Ba2Zn3P2O2 in I4/mmm | ML-r2SCAN | electron polaron binding 38 meV
monoclinic O4SSi in C2/c | ML-r2SCAN | electron polaron binding 288 meV
tetragonal As4HgS8SnZn in I-4 | ML-r2SCAN | electron polaron binding 38 meV
orthorhombic Be2Cd2O2SeTe in Pna2_1 | ML-r2SCAN+rVV10 and r2SCAN | electron polaron binding 32 meV